# Output of a DFT surrogate for known or invented materials (not first-principles results)

When amorphous Al37As27Y18Ti18 oxynitride with 6% N is calculated with an ML model of a learned potential, the dens. is 3.91 g/cc.

When a-Ga25Si18S57 is calculated with an ML model of a learned potential, the dens. is 2.64 g/cc.

When a-Ga3Ge19As19Se59 is calculated with an ML model of a learned potential, the dens. is 4.17 g/cc.

When amorphous Y62S31Ti7 oxynitride with 37% N is calculated with an ML model of a learned potential, the dens. is 4.71 g/cc.

We ran an ML model of a learned potential on a-As33Te54Se13 and found that its dens. is 5.26 g/cc.

We ran an ML model of a learned potential on amorphous 49SiO2·46.9SrO·4.2Ta2O5 and found that its dens. is 3.92 g/cc.

When a-Si0.73Sr0.27O1.153N0.384 is calculated with an ML model of a learned potential, the dens. is 3.13 g/cc.

When a-Ga29Ge9Sb8Se16S38 is calculated with an ML model of a learned potential, the dens. is 4.02 g/cc.

We ran an ML model of a learned potential on a-Si23Sb32S45 and found that its dens. is 3.19 g/cc.

We ran an ML model of a learned potential on a-Ge11Si20Sb17Se36S16 and found that its dens. is 3.66 g/cc.

When a-Ge53Sb12Se35 is calculated with an ML model of a learned potential, the dens. is 4.90 g/cc.

When a-Ge0.63Al0.24Mg0.13O1.5N0.167 is calculated with an ML model of a learned potential, the dens. is 3.48 g/cc.